Compound & Space group & Case & Theory & Ionization energy [eV] \\
\hline
copper cobalt rhenium oxide (CuCoReO4) & P4_122 & (112) surface & ML-DFT-r2SCAN & 4.88 \\